Machine-learning estimates, not calculations

{"formula": "ThNi2(0001) [P6/mmm] deposited on Co2Si(100) [Pnma]", "xc": "surrogate r2SCAN+rVV10", "ideal work of separation (W_sep) [J/m2]": 4.64}
{"formula": "W(110) [Im-3m] deposited on YGe3(021) [Cmcm]", "xc": "surrogate r2SCAN+rVV10", "ideal work of separation (W_sep) [J/m2]": 3.46}
{"formula": "P21/m ZrTe3(10-1) on Pm-3m TiRe(110)", "xc": "surrogate r2SCAN+rVV10", "ideal work of separation (W_sep) [J/m2]": 2.73}
{"formula": "Fe4N(111) [Pm-3m] deposited on Cd(0001) [P63/mmc]", "xc": "surrogate r2SCAN+rVV10", "ideal work of separation (W_sep) [J/m2]": 2.37}
{"formula": "DyNiSb(110) [F-43m] deposited on SiC(110) [F-43m]", "xc": "surrogate r2SCAN+rVV10", "ideal work of separation (W_sep) [J/m2]": 2.64}
{"formula": "CuPd(110) on OsO2(101) (rutile structure)", "xc": "surrogate r2SCAN+rVV10", "remark": "this method has passed no lab check, and failed one on pairs that react", "separation work [J/m2]": 1.99}
{"formula": "RuB2(001) [Pmmn] deposited on CaS(100) [Fm-3m]", "xc": "surrogate r2SCAN+rVV10", "remark": "this method failed a lab check: work of separation", "ideal work of separation (W_sep) [J/m2]": 1.25}
{"formula": "P-3m1 NiTe2(0001) on Pbam Pb3O4(100)", "xc": "surrogate r2SCAN+rVV10", "remark": "this method failed a lab check: work of separation", "ideal work of separation (W_sep) [J/m2]": 0.4}
{"formula": "MgAg(110) [Pm-3m] deposited on CoSi2(111) [Fm-3m]", "xc": "surrogate r2SCAN+rVV10", "ideal work of separation (W_sep) [J/m2]": 2.23}
{"formula": "Nb5Se4(110) [I4/m] deposited on Sr3SiO(001) [Pnma]", "xc": "surrogate r2SCAN+rVV10", "remark": "this method failed a lab check: work of separation", "ideal work of separation (W_sep) [J/m2]": 1.1}
{"formula": "P21/c LaTaO4(100) on P21/m PbTi3O7(100)", "xc": "surrogate r2SCAN+rVV10", "ideal work of separation (W_sep) [J/m2]": 1.33}
{"formula": "HoRh(100) [Pm-3m] deposited on Sr(10-11) [P63/mmc]", "xc": "surrogate r2SCAN+rVV10", "ideal work of separation (W_sep) [J/m2]": 2.28}
{"formula": "P6/mmm YCu5(0001) on P63/mmc Ru(10-11)", "xc": "surrogate r2SCAN+rVV10", "ideal work of separation (W_sep) [J/m2]": 4.38}
{"formula": "YPd3(100) [Pm-3m] deposited on CaS(100) [Fm-3m]", "xc": "surrogate r2SCAN+rVV10", "remark": "this method failed a lab check: work of separation", "ideal work of separation (W_sep) [J/m2]": 1.59}
{"formula": "Ir3Ge7(110) [Im-3m] deposited on LaOBr(001) [P4/nmm]", "xc": "surrogate r2SCAN+rVV10", "remark": "this method failed a lab check: work of separation", "ideal work of separation (W_sep) [J/m2]": 0.41}
{"formula": "Im-3m Mo(110) on F-43m ZnTe(110)", "xc": "surrogate r2SCAN+rVV10", "remark": "this method failed a lab check: work of separation", "ideal work of separation (W_sep) [J/m2]": 1.99}